Q: What does ML-r2SCAN with HSE06 band edges give for a ZrZn contact on 6H-SiC(0001) (remark: this method failed a lab check)?
A: The barrier height Φ_Bn is 1.0 eV.

Q: What does ML-r2SCAN with HSE06 band edges give for a Mo₃S₄ contact on BAs(110) (remark: this method failed a lab check)?
A: The barrier height Φ_Bn is 1.4 eV.

Q: What does ML-r2SCAN with HSE06 band edges give for a Mo₃Ga contact on Ge(111) (remark: this method failed a lab check)?
A: The barrier height Φ_Bn is 0.6 eV.

Task: estimate the ML-r2SCAN with HSE06 band edges result for a TaB contact on Si(100), with interfacial N (remark: this method failed a lab check).
Answer: barrier height Φ_Bn 0.5 eV

Task: estimate the ML-r2SCAN with HSE06 band edges result for a Rh₂P contact on AlN(000-1) (remark: this method failed a lab check).
Answer: barrier height Φ_Bn 2.8 eV

Q: What does ML-r2SCAN with HSE06 band edges give for a NbS contact on diamond(110) (remark: this method failed a lab check)?
A: The barrier height Φ_Bn is 4.0 eV.

Q: What does ML-r2SCAN with HSE06 band edges give for a Sr contact on AlGaN₂(0001) (remark: this method failed a lab check)?
A: The barrier height Φ_Bn is 0.7 eV.

Task: estimate the ML-r2SCAN with HSE06 band edges result for LaCu2 on GaN(000-1) (remark: this method failed a lab check).
Answer: barrier height Φ_Bn 1.0 eV